Estimates, from a fitted model

For each compound: ML-estimated band gap [eV]; ML-estimated thermal conductivity [W/m·K]
Be₂EuN₂ is 1.5, 12.8
RbCu₀.₁₅Ag₂.₈₅S₂ is 1.3, 0.298
Cd₀.₉₇Co₀.₀₃S is 2.5, 7.6
rhombohedral Ni₀.₀₈GeTe₀.₉₂ (#160) is 0.57, 1.34
AlBaNdO4 is 5.6, 2.07
LiGa0.56In0.44Te2 is 1.8, 2.76
Na₂Si₂Mg₃S₈ is 4.1, 1.76
Ta₅Rb₃O₁₄ is 3.9, 2.13
Ba₀.₆Ca₀.₄O is 4.9, 2.36
monoclinic BaSCBrN (#11) is 4.4, 1.06
Mn₂Pr₂S₂O₃ is 1.6, 2.38
Sr4CrH8Cl2O2 is 2.6, 1.47
NaSbNO₃F₃ is 3.8, 1.40
Bi2Se2O (P4/nmm) is 0.64, 1.12
Mg₉CeSi₄ is 0.50, 2.39
KNb₃Os₂O₁₂ is 1.5, 2.65